Estimates, from a fitted model

Columns: ML-estimated elastic constant C44 [gigapascals]; ML-estimated room-temperature thermal conductivity [W/(m K)]; ML-estimated linear thermal expansion coefficient [10⁻⁶/K]; ML-estimated formation enthalpy [eV per atom]; ML-estimated Debye temperature [kelvin]
Ho₂Si₂S₇: 27.2 1.61 8.6 -1.5 288
Nb0.21Mo0.79: 96 118 5.8 -0.08 423
Fe0.37Ni3.63: 129 95 12.4 -0.06 455
Ta₃Ge: 72 11.6 6.5 -0.24 257
Co₀.₅₈Cu₀.₄₂ (Fm-3m, no. 225): 94 93 14.3 0.05 401
Fe₀.₀₅Si₀.₉₅: 66 22.0 6.7 -0.01 592
NiCoAlO₄: 100 6.6 8.7 -2.1 578
PdTa₃: 69 9.2 6.9 -0.19 267